Estimated by a model fitted to DFT

When cubic Au(111) grown on rhombohedral CaPtF6(01-12) is calculated with surrogate r2SCAN+rVV10 (remark: this method failed a lab check: work of separation), the work of separation is 0.5 J/m². We ran surrogate r2SCAN+rVV10 on cubic Nb(110) grown on tetragonal Ga2AsP(001) [zincblende (100)] (remark: this method failed a lab check: work of separation) and found that its work of separation is 3 J/m². When orthorhombic PtSi(100) grown on hexagonal Lu(10-11) is calculated with surrogate r2SCAN+rVV10, the work of separation is 4.1 J/m². When cubic Ac(110) grown on orthorhombic MoO3(100) is calculated with surrogate r2SCAN+rVV10 (remark: this method failed a lab check: work of separation), the work of separation is 4.9 J/m². When hexagonal MgB2(10-11) grown on orthorhombic PtGe(001) is calculated with surrogate r2SCAN+rVV10, the work of separation is 2.2 J/m². When cubic GaN(100) grown on orthorhombic Rb2P3(111) is calculated with surrogate r2SCAN+rVV10, the work of separation is 1.2 J/m². When orthorhombic Zr3AlN(001) grown on cubic C(111) is calculated with surrogate r2SCAN+rVV10 (remark: this method failed a lab check: work of separation), the work of separation is 5.2 J/m². We ran surrogate r2SCAN+rVV10 on Fd-3m C(100) on P-43m Cu3VS4(100) and found that its work of separation is 1.5 J/m².